## FeCo8Ni3Os6 [C2/m]
ML-r²SCAN results
cohesive energy of the solid: 5.7 eV atom⁻¹

## KAlW₂O₈ [#82]
ML-r²SCAN results
mean LO phonon frequency ω_LO: 51 meV

## NaMnZnFeCo [#216]
ML-r²SCAN results
spin polarization P at the Fermi energy: -11 %

## MgCuTe₃ [#6]
ML-r2SCAN+rVV10 results
maximum plasma frequency: 4.4 eV